Surrogate-model predictions

## cubic Ir(111)/monoclinic CuAl(001) interface
ML-estimated r²SCAN+rVV10 results
separation work: 4.43 J m⁻²

## cubic HoTl(111)/hexagonal C(0001) interface
ML-estimated r²SCAN+rVV10 results
separation work: 0.74 J m⁻²

## NiAl(110) on HfO2(110) (polar orthorhombic hafnia structure)
ML-estimated r²SCAN+rVV10 results
remark: this method failed a lab check: a work of adhesion's change between two substrates
ideal work of separation (W_sep): 1.74 J m⁻²

## α-Ti3AlC2(0001)/rhombohedral MgB9N(0001) interface
ML-estimated r²SCAN+rVV10 results
remark: this method failed a lab check: work of separation
separation work: 3.51 J m⁻²

## tetragonal PrOCl(001)/orthorhombic BaNb2O6(021) interface
ML-estimated r²SCAN+rVV10 results
separation work: 0.45 J m⁻²

## antifluorite Rh2P(110)/orthorhombic LaGaO3(100) interface
ML-estimated r²SCAN+rVV10 results
remark: this method failed a lab check: work of separation
separation work: 1.36 J m⁻²

## orthorhombic MoP2(021)/fluorite-type PtIn2(111) interface
ML-estimated r²SCAN+rVV10 results
separation work: 1.66 J m⁻²

## hcp Os(10-10)/cubic HfC(100) interface
ML-estimated r²SCAN+rVV10 results
separation work: 3.6 J m⁻²

## orthorhombic IrSi(011)/hexagonal Ti2AlC(0001) interface
ML-estimated r²SCAN+rVV10 results
separation work: 4.6 J m⁻²

## trigonal MgAl2C2(0001)/fluorite CaF2(111) interface
ML-estimated r²SCAN+rVV10 results
separation work: 0.51 J m⁻²

## TiSi2(111) [Fddd]/rhombohedral ZnCO3(10-14) interface
ML-estimated r²SCAN+rVV10 results
remark: this method failed a lab check: work of separation
separation work: 0.41 J m⁻²

## P21/c Pt5Se4(001) on I41md TaP(103)
ML-estimated r²SCAN+rVV10 results
separation work: 1.18 J m⁻²